Neural-network predictions.

When Y2MnSe4 (#227) is calculated with ML-r2SCAN+rVV10 and PBEsol+U, the electronic contribution to the dielectric constant is 6.88.
We ran ML-HSE on KSn(SeO4)F (#2) and found that its electronic contribution to the dielectric constant is 2.80.